Output of a DFT surrogate for known or invented materials (not calculations):

We ran ML-r²SCAN+rVV10 with HSE06 band edges on Co on Bi's site in Bi2Se2S (space group R3m) (in the growth that favours it most) (remark: further charges may be stable) and found that its E<sub>f</sub>(q = +1, E<sub>F</sub> = E<sub>VBM</sub>) is 1.15 eV.

We ran ML-r²SCAN+rVV10 with HSE06 band edges on F replacing S in strontium indium sulfide (SrIn<sub>2</sub>S<sub>4</sub>) (space group Fddd) (in the growth environment that most promotes this defect) (remark: further charges may be stable) and found that its E<sub>f</sub>(q = +1, E<sub>F</sub> = E<sub>VBM</sub>) is -0.48 eV.